Compound	Space group	System	Method	Remark	Result
a-Al2O3/SrTl interface	-	-	ML-r2SCAN	a learned potential made the glass; this method failed a lab check	effective work function of the metal on the dielectric 3.31 eV
AgCuSb2Se4(110)	C2/c	-	an ML model of the study of adsorption in HSE06 (starting from r²SCAN's structures)	-	energy of adsorption of CO from the Heyd–Scuseria–Ernzerhof (HSE06) functional -0.29 eV
a-Al0.54Zr0.37La0.09Ox	-	-	ML-r²SCAN+rVV10	a learned potential made the glass	dens. 4.50 g/cm³
amorphous Al41Zr39Hf20 oxynitride with 8% N	-	-	ML-r²SCAN with HSE06's shift	a learned potential made the glass; this method failed a lab check	estimated optical band gap Eg from the Tauc plot 4.47 eV
Hf3Al3Si2Ni3Os2	P-1	-	ML-r2SCAN	-	estimated electronic band gap 0.00 eV
ScTa3	Pm-3m	Ta_Sc + Sc_Ta antisite pair, charge: 0	ML-r2SCAN	-	antisite pair formation energy (nearby sites) 0.17 eV
Bi	C2/m	dilute Pt solute	ML-r²SCAN+rVV10	-	solution energy relative to the elemental solute 0.30 eV
1L phosphorene on a TiSe2 electrode	-	-	ML-r²SCAN+rVV10	-	ideal work of separation (unrelaxed) 0.29 J/m²
Y3Ga5ZrO14	P321	-	ML-r2SCAN	-	mh* 5.3 mₑ
a-HfSiO4/AlSi interface	-	-	ML-r2SCAN	a learned potential made the glass	work of separation W_sep without relaxation 1.60 J/m²
1L MoTe2 on a Pt3Sn (111) electrode	-	-	ML-r²SCAN+rVV10	-	ideal work of separation (unrelaxed) 1.14 J/m²
Ru(0001) on CoSi(110) (FeSi structure)	-	-	ML-r²SCAN+rVV10	this method failed a lab check	work of separation W_sep 4.27 J/m²
CaY6TcSi8O28	P1	diffusion of interstitial silicon, ion charge: 2, path: the easiest	ML-r²SCAN on a learned potential's paths	-	migration energy barrier 1.59 eV
NiHgSbRhS4	P3m1	neutral sulfur vacancy (VS), S-rich growth conditions	ML-r2SCAN	-	formation enthalpy 1.77 eV
BaYO(BO3)	Pnma	(210) surface	ML-r²SCAN+rVV10	-	surface energy per unit area 0.88 J/m²
C4H10N4Si	I-43d	substitutional molybdenum impurity at the hydrogen site (MoH)	ML-r²SCAN with HSE06 band edges	further charges may be stable	charge-state transition level (0/+1) referenced to the VBM 2.82 eV
amorphous Ni68Sr32 oxynitride with 11% N	-	-	ML-r²SCAN+rVV10	a learned potential made the glass	dens. 5.16 g/cm³
a-ZrO2/crystalline TiZrC2 interface, with 7 interfacial O atoms per nm²	-	-	ML-r2SCAN	a learned potential made the glass; this method failed a lab check	effective work function of the metal on the dielectric 3.71 eV
Er2CrIr(114)	P4/mmm	-	ML-r2SCAN	-	work function 3.22 eV
Sr2NiTe4O10Br2	P-1	at 300 K	ML-r²SCAN+U	-	isotope-pure lattice thermal conductivity (LTC) 1.27 W/(m K)
YBO3	P-1	temperature: 300	ML-r2SCAN	-	direction-averaged phonon thermal conductivity of the isotopically pure crystal at 300 K from the Boltzmann transport equation with r2SCAN 4.0 W/(m K)
Cu2BeSiS4	P-42m	(111) surface, from the bulk band edges	ML-HSE06	-	E_vac − E_VBM 5.98 eV
Ga2O3	C2/m	gallium vacancy (VGa), at the defect's most favorable μ limit	ML-r²SCAN with HSE06 band edges	further charges may be stable	formation energy (EF = Eg/2) 5.27 eV
Ru2Be2Ga	C222	-	ML-r2SCAN	-	ΔEf -0.35 eV atom⁻¹